# Learned estimates of DFT results for real and hypothetical materials (not first-principles results)

| Formula | Space group | Theory | Remark | Estimated E$_{g}$^dir [eV] |
|---|---|---|---|---|
| Ti2PdO6 | P21/c | ML-DFT-HSE06 | - | 2.47 |
| GaIn2OI5 | P-1 | ML-DFT-HSE06 | - | 2.36 |
| NaKRuBr$_{6}$ | C2, no. 5 | ML-r2SCAN+rVV10 | - | 0.34 |
| Zr$_{2}$In$_{2}$Ga$_{3}$As$_{3}$Se$_{9}$ | C2, no. 5 | ML-r2SCANh | - | 1.76 |
| NaN$_{15}$ | Fd$\bar{3}$m, no. 227 | ML-DFT-r2SCAN | - | 5.52 |
| CsTlTeO$_{4}$ | Cmcm, no. 63 | ML-DFT-HSE06 | - | 3.99 |
| Y$_{2}$CSe | R$\bar{3}$m, no. 166 | ML-DFT-HSE06 | - | 0.73 |
| In(HfO$_{3}$)Br | Pbca, no. 61 | ML-r2SCAN+rVV10 | - | 3.41 |
| BaRaSr$_{4}$Os$_{2}$O$_{16}$ | P2/c, no. 13 | ML-r2SCAN+U | - | 0.53 |
| Li7Ca2Zr3AlTlN9 | P-1 | ML-DFT-r2SCAN | - | 2.03 |
| C$_{12}$H$_{11}$InNO$_{5}$Te | P$\bar{1}$, no. 2 | ML-DFT-HSE06 | - | 2.97 |
| Be$_{2}$Al$_{4}$In$_{4}$Ni$_{6}$Se$_{5}$S$_{15}$ | P2$_{1}$/c, no. 14 | ML-r2SCAN+rVV10 | - | 0.75 |
| KTlInBiI$_{4}$ | P$\bar{1}$, no. 2 | ML-DFT-HSE06 | - | 1.76 |
| Mg4Si2O7F2 | Imm2 | ML-r2SCAN+rVV10 | - | 5.42 |
| LiH$_{2}$O | Cmcm, no. 63 | ML-DFT-HSE06 | - | 6.47 |
| Tb$_{2}$Y$_{4}$Se$_{9}$ | Pnma, no. 62 | ML-r2SCAN+rVV10 | 4f levels left out | 0.87 |
| Hf10PbO21 | P-1 | ML-DFT-PBEsol | - | 3.36 |
| NaAt$_{11}$ | P$\bar{1}$, no. 2 | ML-r2SCAN+rVV10 | - | 1.25 |
| BaCu$_{3}$O$_{2}$ | F$\bar{4}$3m, no. 216 | ML-r2SCAN+U | - | 0.86 |
| ZnRu$_{2}$S$_{5}$ | Pca2$_{1}$, no. 29 | ML-r2SCAN+rVV10 | - | 0.79 |
| AuGe$_{12}$Si$_{16}$La$_{3}$ | R$\bar{3}$, no. 148 | ML-DFT-r2SCAN | - | 0.45 |
| Mg$_{7}$Sc$_{2}$Te$_{10}$ | Pca2$_{1}$, no. 29 | ML-r2SCAN+rVV10 | - | 1.64 |
| Ca$_{4}$Mg$_{6}$Nb$_{5}$Bi$_{5}$O$_{30}$ | Pnma, no. 62 | ML-DFT-r2SCAN | - | 2.94 |
| Rb2MoVS4 | C2 | ML-r2SCAN+rVV10 | - | 0.72 |
| GdIn3O6 | Ia-3 | ML-DFT-r2SCAN | - | 2.09 |
| Sc$_{6}$PoTe$_{2}$S$_{6}$ | R3m, no. 160 | ML-DFT-HSE06 | - | 1.17 |
| RbICl$_{2}$ | P$\bar{1}$, no. 2 | ML-DFT-HSE06 | - | 3.35 |
| Hg$_{4}$Ti$_{3}$TeO$_{13}$ | R3m, no. 160 | ML-r2SCANh | - | 2.42 |
| BaYAgSe$_{2}$S | Cmcm, no. 63 | ML-DFT-r2SCAN | - | 2.06 |
| SrMn$_{2}$(PO$_{4}$)$_{2}$ | P$\bar{1}$, no. 2 | ML-r2SCAN+U | - | 4.10 |
| Ag$_{4}$HfSe$_{4}$ | I$\bar{4}$2m, no. 121 | ML-DFT-HSE06 | - | 2.33 |
| Nd$_{14}$O$_{20}$Se | P$\bar{3}$, no. 147 | ML-DFT-r2SCAN | 4f levels left out | 3.50 |